Surrogate-model predictions

{"formula": "B2 HoHg (111)/hexagonal HfB₂ (10-11) interface", "xc": "estimated r2SCAN+rVV10", "separation work [J m-2]": 2.79}
{"formula": "P-Ti₃AlC (100)/cubic Si (100) interface", "xc": "estimated r2SCAN+rVV10", "remark": "this method failed a lab check: work of separation", "separation work [J m-2]": 2.73}
{"formula": "La (111) coating on Ga₂O₃ (0001) (corundum structure)", "xc": "estimated r2SCAN+rVV10", "remark": "this method failed a lab check: a work of adhesion's change between two substrates", "ideal work of separation (W_sep) [J m-2]": 2.52}
{"formula": "cubic V₃Ge (111)/β-Co (111) interface", "xc": "estimated r2SCAN+rVV10", "separation work [J m-2]": 4.35}
{"formula": "D0a Cu₃Al (001)/hexagonal Hf (10-11) interface", "xc": "estimated r2SCAN+rVV10", "separation work [J m-2]": 3.6}
{"formula": "cubic PmPo (100)/tetragonal WSi₂ (101) interface", "xc": "estimated r2SCAN+rVV10", "separation work [J m-2]": 1.59}
{"formula": "B2 NdHg (110)/cubic ScPt₃ (100) interface", "xc": "estimated r2SCAN+rVV10", "separation work [J m-2]": 3.35}
{"formula": "fcc Cu (100)/rhombohedral Sb₂Te₃ (0001) interface", "xc": "estimated r2SCAN+rVV10", "remark": "this method failed a lab check: work of separation", "separation work [J m-2]": 1.19}
{"formula": "hexagonal Nb₂GaC (0001)/orthorhombic CaTi₂O₄ (021) interface", "xc": "estimated r2SCAN+rVV10", "separation work [J m-2]": 3.4}
{"formula": "trigonal TiS₂ (0001)/cubic BAs (111)A interface", "xc": "estimated r2SCAN+rVV10", "separation work [J m-2]": 1.73}
{"formula": "hexagonal YGa₂ (0001)/B32 LiGa (110) interface", "xc": "estimated r2SCAN+rVV10", "separation work [J m-2]": 1.82}
{"formula": "body-centered cubic Nb (100)/cubic CaTe (100) interface", "xc": "estimated r2SCAN+rVV10", "remark": "this method failed a lab check: work of separation", "separation work [J m-2]": 1.45}
{"formula": "cubic SrTiO₃ (110)/cubic Ca₃BiN (110) interface", "xc": "estimated r2SCAN+rVV10", "separation work [J m-2]": 0.89}
{"formula": "face-centered cubic Pt (111)/hexagonal MgB₂ (10-11) interface", "xc": "estimated r2SCAN+rVV10", "separation work [J m-2]": 3.9}
{"formula": "rhombohedral PdCoO₂ (0001)/chalcopyrite AgAlTe₂ (101) interface", "xc": "estimated r2SCAN+rVV10", "remark": "this method failed a lab check: work of separation", "separation work [J m-2]": 2.77}
{"formula": "P63/mmc WB2(0001) on Pm-3m Ti3AlN(111)", "xc": "estimated r2SCAN+rVV10", "separation work [J m-2]": 6.1}